# Predictions of a model fitted to DFT for real and hypothetical materials (not calculations)

## LiSr2C3H (R3), In(i)
ML-HSE06 hybrid DFT results
remark: further charges may be stable
transition level above valence band (+1/0): 1.5 eV

## Gd3GeIr4O12 (P21/c)
ML-r2SCAN meta-GGA results
shear modulus: 73 GPa